Neural-network predictions for known or invented materials

crystal & space group & method & ε″ (interband, 1.25 eV) \\
\hline
hexagonal CaLa5Ga3 & P6_3/mcm & ML-r²SCAN & 34.4 \\